According to ML-r2SCAN+rVV10, Y4N2Te3 [C2/m] (remark: without LO-TO splitting) has a highest Γ-point phonon frequency of 657 cm⁻¹. At the ML-r2SCAN+rVV10 level, triclinic C8H6O6Pb [P-1] (remark: without LO-TO splitting) shows a highest Γ-point phonon frequency of 3505 cm⁻¹.